Output of a DFT surrogate for known or invented materials (not first-principles results).

| Compound | Space group | System | Theory | Remark | Transition level above valence band (0/-1) [eV] |
|---|---|---|---|---|---|
| NH4CsF2 | Pnma | O on F's site | ML-DFT-HSE06 | further charges may be stable | 4.00 |